Estimated by a model fitted to DFT

| Formula | Space group | Case | Method | Result |
|---|---|---|---|---|
| cuprite Cu<sub>2</sub>O | No. 224 | migration of the nickel interstitial, triply positive | ML-predicted r2SCAN | migration barrier 0.71 eV |
| BN | F-43m | Ti on B's site next to interstitial vanadium (V, which isn't a vacancy) | ML-predicted HSE06 | binding energy (positive if they attract) (Ti_B(+1) + vanadium_i(+3) → Ti_B–vanadium_i(+4)) -1.48 eV |
| 4H-SiC | No. 186 | migration of the tantalum interstitial, doubly positive | ML-HSE06 | migration barrier 2.27 eV |
| GaSb | - | strontium–tin defect pair (Sr<sub>Ga</sub>–Sn<sub>Ga</sub>) | ML-predicted HSE06 | binding energy (positive if they attract) (between neutral defects) 0.94 eV |